# Properties predicted by machine learning (not simulated directly)

When triclinic Zr$_{12}$ZnInB$_{2}$ [P-1] is calculated with ML-r²SCAN, the elastic anisotropy index Aᵁ is 0.41.
We ran ML-r²SCAN on PtIr2Zn [I4/mmm] and found that its solar energy absorption of an opaque layer is 31.2 %.
When LaPdFe [P-62m] is calculated with ML-r²SCAN, the reflectance at a wavelength of 633 nm is 54.8 %.
When monoclinic Y$_{6}$BO$_{5}$ [C2/m] is calculated with ML-r2SCAN+rVV10, the mean atomic volume is 14.9 Å³ per atom.
When monoclinic Fr$_{15}$Ca$_{16}$VI$_{16}$Br$_{32}$ [Cm] is calculated with ML-r2SCAN0, the crystal density is 4.32 g/cm³.
We ran ML-r²SCAN on CaMgSi [Pnma] and found that its constant-volume specific heat capacity at 298 K is 0.736 J/g·K.
We ran ML-r²SCAN on monoclinic Mn$_{2}$Zn$_{8}$In [C2/m] and found that its largest local spin moment inside an integration sphere is 3.71 Bohr magnetons.
When Ca2MgH6 [P-3m1] is calculated with ML-r²SCAN, the valence-band density-of-states effective mass is 0.93 m0.
When hexagonal Sm$_{3}$NiAlS$_{7}$ [P6$_{3}$] is calculated with ML-r²SCAN, the C13 is 47 GPa.
When KBaZn4Cu2As5 [Amm2] is calculated with ML-r²SCAN, the magnetic energy difference ΔE = E$_{other}$ − E$_{FM}$ (lowest-energy other order) is -2 meV per magnetic atom.
When tetragonal Fe$_{2}$CoNi$_{2}$ [I4/mmm] is calculated with ML-r²SCAN, the imaginary relative permittivity (2nk) at 633 nm is 23.2.
When HfMgBiSiO$_{x}$N$_{y}$ glass (Hf:Mg:Bi:Si = 79:9:7:5, O:N = 67:33) is calculated with ML-r2SCAN+rVV10 (remark: a learned potential made the glass), the average nearest-neighbor bond length is 2.122 Å.
We ran ML-r2SCAN+U and HSE06 on rhombohedral Be$_{2}$VCrO$_{6}$ [R3] and found that its IR intensity summed over all modes is 14017 km/mol.
We ran ML-r²SCAN on rhombohedral Mg$_{3}$WO$_{6}$ [R-3] (T = 300 K) and found that its v$_{median}$ of heat-carrying phonons is 3.40 km s⁻¹.
We ran ML-r²SCAN on triclinic InGa$_{28}$Al$_{3}$O$_{48}$ [P1] and found that its elastic anisotropy index Aᵁ is 0.35.
We ran ML-r2SCAN+rVV10 on bcc V(100) on top of tetragonal Cs$_{2}$HgO$_{2}$(001) and found that its shortest interatomic distance across the interface is 1.88 Å.
We ran ML-r²SCAN on tetragonal SrLa$_{4}$ON$_{4}$ [I4/m] and found that its predicted direct band gap deformation potential ∂E$_{g}$,dir/∂ln V is 3.70 eV.
We ran ML-r2SCAN+U on monoclinic Li$_{2}$V(PO$_{4}$)F$_{2}$ [P2$_{1}$/m] and found that its Debye sound velocity v$_{D}$ is 4.23 km s⁻¹.
We ran ML-r²SCAN on triclinic Tm$_{2}$Bi$_{4}$BrClO$_{8}$ [P-1] and found that its ZPE is 46.8 meV/atom.
When the (1-10) surface of Zn3Se2O9 [P1] (from the bulk band edges) is calculated with ML-HSE06, the E$_{vac}$ − E$_{CBM}$ is 4.54 eV.
We ran ML-r²SCAN on Hf2ScBe4Ag2 [Fm-3m] and found that its reflectance at a wavelength of 550 nm is 48.9 %.
When rhombohedral Nb$_{6}$RhW$_{4}$ [R3] is calculated with ML-r²SCAN, the hydrostatic bulk modulus is 238 GPa.
We ran ML-r²SCAN on a (10-1) slab of monoclinic SrYAl$_{3}$O$_{7}$ [P2$_{1}$] and found that its predicted band gap at the surface is 3.94 eV.
When K2PaTaO6 [Fm-3m] is calculated with ML-r2SCAN shifted to the HSE06 gap, the optical anisotropy Δn (589 nm) is 0.0020.
When orthorhombic Yb$_{2}$TiSiGe [Pmn2$_{1}$] is calculated with ML-r²SCAN, the average imaginary part of the interband relative permittivity (800–2500 nm) is 24.1.
When orthorhombic La$_{2}$Cr$_{6}$Si$_{2}$BPd$_{2}$ [Fmmm] is calculated with ML-r²SCAN, the ρλ along the most favorable axis is 24.9 ×10⁻¹⁶ Ω m².
When tetragonal YHO [P4/nmm] is calculated with ML-r²SCAN, the polaron-renormalized hole effective mass is 1.29 m0.
We ran ML-r²SCAN on rhombohedral Sr$_{7}$WO$_{10}$ [R3] and found that its crystal density is 5.36 g/cm³.
When orthorhombic C$_{16}$H$_{24}$Br$_{4}$N$_{2}$Zn [Cmm2] is calculated with ML-r2SCAN+rVV10 shifted to the HSE06 gap, the optical anisotropy Δn (589 nm) is 0.125.
We ran ML-r²SCAN on NiPt3Ge4 [Pm] and found that its Debye sound velocity v$_{D}$ is 2.51 km s⁻¹.
When rhombohedral Ra$_{4}$Ge$_{2}$Pd$_{3}$Pt$_{3}$ [R-3m] is calculated with ML-r²SCAN, the product of resistivity and mean free path is 28.0 ×10⁻¹⁶ Ω m².
When the junction between In$_{0.375}$Ga$_{0.625}$As and Al$_{0.5625}$Ga$_{0.4375}$As$_{0.9375}$Sb$_{0.0625}$, coherently strained to (110)-oriented GaAs is calculated with ML-HSE06 + SOC, the predicted energy gap of In$_{0.375}$Ga$_{0.625}$As is 0.84 eV.